Values estimated by a neural network for possibly hypothetical materials

Within ML-DFT (r2SCAN), Ba2BN2Cl (I4132) is found to have a B0 of 45.1 GPa.
trigonal SrMg2Bi2(10-11)/PbFCl-type lanthanum fluorosulfide (001) was studied in ML-r2SCAN+rVV10 with HSE06 band edges, where its barrier height for holes going from SrMg2Bi2 to LaSF equals 2.96 eV.
Within ML-DFT (r2SCAN), the (11-20) surface of La3SbSe3 (R3c, No. 161) is found to have an E_vac − E_VBM of 4.18 eV.
Within ML-r2SCAN+rVV10 with HSE06 band edges, a tetragonal Zr5Te4(110)/cubic zinc sulfide (110) Schottky contact (remark: this method failed a lab check) is found to have an n-SBH of 0.99 eV.
Within ML-r2SCAN+rVV10, a tetragonal CuMnAs(001)/hexagonal niobium nitride (10-11) stack, fit 4 (remark: this method failed a lab check) is found to have an ideal work of separation of 3.73 J m-2.
MgGeN2 (P41212) was studied in ML-DFT (r2SCAN), where its total (electronic + ionic) dielectric constant equals 8.5.
MgTi on a-Al2O3 was studied in ML-DFT (r2SCAN) (remark: a learned potential made the glass; this method failed a lab check), where its effective gate work function φm,eff equals 3.43 eV.
Within ML-RPBE, the (0001) surface of W3In3C5 (P63/mmc, No. 194) is found to have an adsorption energy of atomic hydrogen at the GGA-RPBE level of 0.09 eV.
La12TmGa2Ag3O3 (Cmcm, No. 63) was studied in ML-DFT (r2SCAN) (remark: 4f levels left out), where its predicted electronic band gap equals 0.00 eV.
Within ML-DFT (r2SCAN), RbNa2PO4 (P-4m2, No. 115) is found to have a valence-band hole effective mass of 6.4 mₑ.
LuFe2P2 (I4/mmm, No. 139) was studied in ML-DFT (r2SCAN), where its plasma frequency ωp equals 3.34 eV.
Within ML-r2SCAN+rVV10, non-crystalline Si57C22H21 (1.987 g/cm3) (remark: a learned potential made the glass) is found to have a ΔE_form of 0.23 eV per atom.